Neural-network predictions for possibly hypothetical materials.

With ML-DFT-HSE06, we obtain for CaCoN (No. 131) a predicted band gap of 0.9 eV.
With ML-DFT-HSE06, we obtain for Pr4PdPt3O14 (Pm) (remark: 4f levels left out) a predicted band gap of 1.7 eV.
Calculations on TlLuPo2 (R3c) with ML-DFT-HSE06 yield a predicted band gap of 0.8 eV.
Calculations on CuCd2(PO4)2 (No. 2) with ML-DFT-HSE06 yield a predicted band gap of 4.0 eV.
Calculations on La2RhCu (Amm2) with ML-DFT-HSE06 yield a predicted band gap of 0.0 eV.
With ML-DD-r²SCANH, we obtain for ScSi3BiIrO12 (C2/c) a predicted band gap of 1.9 eV.
With ML-DD-r²SCANH, we obtain for KBa8SiO11 (Cmm2) a predicted band gap of 2.3 eV.
Calculations on CaAgGaP2 (No. 119) with ML-HSEsol yield a predicted band gap of 0.2 eV.
With ML-DFT-HSE06, we obtain for Hf2Ti2V2O13 (No. 35) a predicted band gap of 2.8 eV.
Calculations on BaSr2BeO4 (No. 121) with ML-DD-r²SCANH with spin-orbit coupling yield a predicted band gap of 5.8 eV.
Calculations on Li2CaSe2 (P-3m1) with ML-PBE0 yield a predicted band gap of 4.4 eV.
Calculations on AgInSnTe4 (I-4) with ML-HSE06+D3 yield a predicted band gap of 1.3 eV.
With ML-DFT-HSE06, we obtain for TlSc2IO8 (Cmmm) a predicted band gap of 2.8 eV.
Calculations on NaAcOSe (No. 129) with ML-DFT-HSE06 yield a predicted band gap of 3.6 eV.
With ML-DFT-HSE06, we obtain for Zn4Fe2O7 (No. 194) a predicted band gap of 2.9 eV.
Calculations on Be3TeS2 (No. 36) with ML-GW (G0W0@r²SCAN) yield a predicted band gap of 4.5 eV.
Calculations on RbGa2TiAsO8 (P42/m) with ML-DFT-HSE06 yield a predicted band gap of 4.3 eV.
Calculations on V3Te4S2 (No. 156) with ML-DFT-HSE06 yield a predicted band gap of 0.0 eV.
With ML-DFT-HSE06, we obtain for Bi14H28S7NF3 (No. 1) a predicted band gap of 1.8 eV.
Calculations on LiTa(BO3)2 (No. 148) with ML-DFT-HSE06 yield a predicted band gap of 5.6 eV.
With ML-DD-RSH-CAM with spin-orbit coupling, we obtain for Rb2AgVTe4 (No. 70) a predicted band gap of 1.5 eV.
Calculations on Cd(OH)F (P-3m1) with ML-HSE06+D3 yield a predicted band gap of 3.8 eV.
Calculations on NaBe5NOF12 (No. 1) with ML-DFT-HSE06 yield a predicted band gap of 4.6 eV.
With ML-DFT-HSE06, we obtain for GaSnTe (No. 166) a predicted band gap of 0.2 eV.
Calculations on Tl7InRe4O20 (Cm) with ML-DD-r²SCANH with spin-orbit coupling yield a predicted band gap of 2.7 eV.
With ML-DFT-HSE06, we obtain for WMoRh4 (C2/m) a predicted band gap of 0.0 eV.
Calculations on Li10Cd4MoN8 (No. 119) with ML-HSEsol yield a predicted band gap of 2.1 eV.
With ML-GW (G0W0@r²SCAN), we obtain for Zn3SrSe4 (No. 121) a predicted band gap of 2.7 eV.
With ML-DFT-HSE06, we obtain for La21In15Ge3RuC4 (No. 1) a predicted band gap of 0.0 eV.
Calculations on Rb4Ca3Nb4BiSe12 (No. 14) with ML-DFT-HSE06 yield a predicted band gap of 0.5 eV.
Calculations on BaSb2Nb2O9 (No. 36) with ML-DFT-HSE06 yield a predicted band gap of 3.3 eV.
Calculations on LiFeRhF6 (C2/c) with ML-DFT-HSE06 yield a predicted band gap of 2.7 eV.